Estimated by a model fitted to DFT

P-3m1 TiSe2(0001) on C2221 Y3TaO7(110) was studied in estimated r2SCAN+rVV10 (remark: this method failed a lab check: work of separation), where its work of separation W_sep equals 0.58 J/m^2.

Within estimated r2SCAN+rVV10, LaZn(100) deposited on Tc(10-10) is found to have a work of separation W_sep of 3.54 J/m^2.

Within estimated r2SCAN+rVV10, Fm-3m Th(110) on Im-3m Ir3Ge7(110) is found to have a work of separation W_sep of 3.22 J/m^2.

TiC(100) deposited on cubic ZnS(100) was studied in estimated r2SCAN+rVV10 (remark: this method failed a lab check: work of separation), where its work of separation W_sep equals 0.73 J/m^2.